Estimated by a model fitted to DFT

We ran ML-estimated r2SCAN+rVV10 on Pm-3m TiRu(110) on Fm-3m Mg2Sn(110) (remark: this method failed a lab check: work of separation) and found that its interfacial work of separation is 2.42 J m⁻².
We ran ML-estimated r2SCAN+rVV10 on cubic GaAs(100) covered by TiSi2-type RuAl₂(001) and found that its interfacial work of separation is 1.84 J m⁻².
We ran ML-estimated r2SCAN+rVV10 on β-K₂SO₄(001) covered by tetragonal Hf₅Te₄(110) (remark: this method failed a lab check: work of separation) and found that its interfacial work of separation is 0.67 J m⁻².
When cubic Hg₃S₂Cl₂(100) covered by orthorhombic InBr(010) is calculated with ML-estimated r2SCAN+rVV10, the interfacial work of separation is 0.6 J m⁻².
We ran ML-estimated r2SCAN+rVV10 on cubic SrSe(100) covered by hexagonal Nb₂AlC(101̄0) (remark: this method failed a lab check: work of separation) and found that its interfacial work of separation is 0.7 J m⁻².
When P63/mmc MoTe2(0001) on F-43m SiC(100) is calculated with ML-estimated r2SCAN+rVV10, the interfacial work of separation is 1.35 J m⁻².
We ran ML-estimated r2SCAN+rVV10 on monoclinic Gd₃BiO₃(201̄) covered by cubic MgAu(111) (remark: this method failed a lab check: work of separation) and found that its interfacial work of separation is 1.76 J m⁻².
We ran ML-estimated r2SCAN+rVV10 on tetragonal Ba₂ZrO₄(001) covered by β-Mn-type Mo₃Al₂C(100) (remark: this method failed a lab check: work of separation) and found that its interfacial work of separation is 1.51 J m⁻².
We ran ML-estimated r2SCAN+rVV10 on cubic SrO(100) covered by cubic PtAl(100) (remark: this method failed a lab check: work of separation) and found that its interfacial work of separation is 1.04 J m⁻².
When hexagonal Ti(0001) covered by fcc Cu(110) is calculated with ML-estimated r2SCAN+rVV10, the interfacial work of separation is 4.1 J m⁻².
We ran ML-estimated r2SCAN+rVV10 on Fm-3m Th(111) on I-42m Cu2HgSiTe4(103) (remark: this method failed a lab check: work of separation) and found that its interfacial work of separation is 2.36 J m⁻².
When an Ag(001) coating on Re-terminated ReB₂(0001) is calculated with ML-estimated r2SCAN+rVV10 (remark: this method has passed no lab check, and failed one on pairs that react), the interfacial work of separation is 3.03 J m⁻².
We ran ML-estimated r2SCAN+rVV10 on hcp Lu(101̄0) covered by tetragonal Zr₃Si(100) and found that its interfacial work of separation is 3.02 J m⁻².
We ran ML-estimated r2SCAN+rVV10 on cubic Pd₃Sn(111) covered by tetragonal Hf₃Si₂(110) and found that its interfacial work of separation is 3.89 J m⁻².
We ran ML-estimated r2SCAN+rVV10 on corundum-type Mg₄Nb₂O₉(0001) covered by hexagonal WSe₂(0001) and found that its interfacial work of separation is 0.43 J m⁻².
When rhombohedral Bi(0001) covered by hexagonal C(0001) is calculated with ML-estimated r2SCAN+rVV10, the interfacial work of separation is 0.34 J m⁻².
We ran ML-estimated r2SCAN+rVV10 on trigonal IrGe₄(101̄1) covered by cubic ZrRu(110) and found that its interfacial work of separation is 3.27 J m⁻².
We ran ML-estimated r2SCAN+rVV10 on B2 TbMg(111) covered by trigonal Ta₂C(0001) and found that its interfacial work of separation is 2.86 J m⁻².
When tetragonal BaNb₄O₆(001) covered by tetragonal Ni₃P(110) is calculated with ML-estimated r2SCAN+rVV10, the interfacial work of separation is 1.56 J m⁻².
When orthorhombic SrNbO₃(101) covered by tetragonal MnAl(001) is calculated with ML-estimated r2SCAN+rVV10, the interfacial work of separation is 3.06 J m⁻².
We ran ML-estimated r2SCAN+rVV10 on I4/mcm Nb5Si3(100) on Fm-3m GdSb(100) and found that its interfacial work of separation is 2.53 J m⁻².
We ran ML-estimated r2SCAN+rVV10 on trigonal SnS₂(0001) covered by hexagonal Ti₃Se₄(101̄0) (remark: this method failed a lab check: work of separation) and found that its interfacial work of separation is 1.15 J m⁻².
When hexagonal ZrB₂(0001) covered by γ′-Cu₃Al(001) is calculated with ML-estimated r2SCAN+rVV10, the interfacial work of separation is 3.92 J m⁻².
We ran ML-estimated r2SCAN+rVV10 on R-3m Ti8C5(01-12) on R32 Ni3Se2(10-11) and found that its interfacial work of separation is 2.5 J m⁻².
We ran ML-estimated r2SCAN+rVV10 on tetragonal CrO₂(110) covered by rutile IrO₂(100) and found that its interfacial work of separation is 1.21 J m⁻².
We ran ML-estimated r2SCAN+rVV10 on orthorhombic Ca₂Sn(100) covered by tetragonal InBi(001) (remark: this method failed a lab check: work of separation) and found that its interfacial work of separation is 1.07 J m⁻².
We ran ML-estimated r2SCAN+rVV10 on Ce(001) on MgO(001) (rock salt structure) (remark: this method failed a lab check: a work of adhesion's change between two substrates) and found that its interfacial work of separation is 0.77 J m⁻².
We ran ML-estimated r2SCAN+rVV10 on cubic GaP(110) covered by rhombohedral SrSn₂As₂(0001) (remark: this method failed a lab check: work of separation) and found that its interfacial work of separation is 0.51 J m⁻².
When an Ir(111) coating on ZrSi(111) is calculated with ML-estimated r2SCAN+rVV10 (remark: this method has passed no lab check, and failed one on pairs that react), the interfacial work of separation is 4.26 J m⁻².
When cubic LaRh₂(111) covered by cubic MgAu(100) is calculated with ML-estimated r2SCAN+rVV10, the interfacial work of separation is 2.42 J m⁻².
We ran ML-estimated r2SCAN+rVV10 on F-43m YPtSb(100) on Fm-3m ScN(100) and found that its interfacial work of separation is 1.24 J m⁻².
We ran ML-estimated r2SCAN+rVV10 on tetragonal MgF₂(110) covered by cubic CuI(110) and found that its interfacial work of separation is 0.21 J m⁻².